Estimates, from a fitted model

For each compound: ML-estimated mean atomic volume [Å³]; ML-estimated heat of formation [eV atom⁻¹]
Se3U2Si3 is 21.0 -1.03
tetragonal Cs4UAs2O10 (P42/nmc, tetragonal) is 20.6 -2.29
Th10AuH10S8N2 is 17.40 -1.55
H2PuBr6 is 27.2 -1.18
UH11C5NO5 is 9.63 -0.74
TlUNaSe2S8 is 25.7 -0.64
Na2PuP2O8 is 12.96 -2.82
ThCo3Sn6Ir3 is 18.30 -0.39
KPa9H14 is 13.79 -0.35
UInAu is 23.4 -0.35
Br2F12NU3 is 18.93 -3.11
PuW2O6 is 12.52 -2.58
UZn2Se2S7 is 23.6 -0.73
RbThPO5 is 15.80 -3.23
ThSi2WO9 is 13.45 -3.02
UH6I2O5 is 15.68 -1.42
PuThNi2 is 20.4 -0.35
Pu3Ga2N3Cl9 is 23.5 -1.80
K4UNb2O10 is 16.50 -2.82
Mn2PuRhO6 is 11.16 -2.19
USn2PH5C6O7 is 13.44 -1.05
Li2HfPaOF9 is 12.20 -3.77
ThRh2.3Co0.7 is 17.05 -0.60
ThAl2Ru2 is 17.89 -0.65